ML estimates for possibly hypothetical materials (not calculations):

a-Sn–Te–Se (4 at.% Sn, 40 at.% Te and 56 at.% Se) by ML-r2SCAN with HSE06's shift (remark: a learned potential made the glass; this method failed a lab check) → estimated Tauc gap 0.77 eV
amorphous As18Ge26Sb5Te51 by ML-r2SCAN with HSE06's shift (remark: a learned potential made the glass; this method failed a lab check) → estimated Tauc gap 0.57 eV
amorphous Bi43Ta37Ag12Ba8 oxide by ML-r2SCAN with HSE06's shift (remark: a learned potential made the glass; this method failed a lab check) → estimated Tauc gap 3.70 eV
a-Mg-Si-O-N (cation ratio Mg:Si = 75:25, N/(N+O) = 0.43) by ML-r2SCAN with HSE06's shift (remark: a learned potential made the glass; this method failed a lab check) → estimated Tauc gap 3.71 eV
a-AlSiCaOx (Al:Si:Ca = 52:37:11) by ML-r2SCAN with HSE06's shift (remark: a learned potential made the glass; this method failed a lab check) → estimated Tauc gap 6.25 eV
a-SnGaZnOx (Sn:Ga:Zn = 72:22:6) by ML-r2SCAN with HSE06's shift (remark: a learned potential made the glass; this method failed a lab check) → estimated Tauc gap 2.30 eV
amorphous Ga56Zr25N19 oxide by ML-r2SCAN with HSE06's shift (remark: a learned potential made the glass; this method failed a lab check) → estimated Tauc gap 4.40 eV
a-Te-Si-O-N (cation ratio Te:Si = 75:25, N/(N+O) = 0.24) by ML-r2SCAN with HSE06's shift (remark: a learned potential made the glass; this method failed a lab check) → estimated Tauc gap 3.09 eV
amorphous Sn72La18Ti10 oxide by ML-r2SCAN with HSE06's shift (remark: a learned potential made the glass; this method failed a lab check) → estimated Tauc gap 3.17 eV
a-Ge–Te–Se (25 at.% Ge, 39 at.% Te and 36 at.% Se) by ML-r2SCAN with HSE06's shift (remark: a learned potential made the glass; this method failed a lab check) → estimated Tauc gap 0.96 eV
a-TaWOx (Ta:W = 70:30) by ML-r2SCAN with HSE06's shift (remark: a learned potential made the glass; this method failed a lab check) → estimated Tauc gap 4.18 eV
a-Si-Y-W-O-N (cation ratio Si:Y:W = 67:28:5, N/(N+O) = 0.35) by ML-r2SCAN with HSE06's shift (remark: a learned potential made the glass; this method failed a lab check) → estimated Tauc gap 4.34 eV